Surrogate-model predictions

At the ML-estimated HSE06 level, Lu at a site normally held by Si immediately neighbouring Ag on the Si sublattice in zircon, ZrSiO4 (remark: shallow levels aren't counted) shows a ε(+1/0) referenced to the valence band edge of 0.56 eV.

According to ML-HSE06, interstitial Cr adjacent to one Cr atom in an interstitial position in rutile SnO2 (remark: shallow levels aren't counted) has a +1/0 level relative to the VBM of 2.67 eV.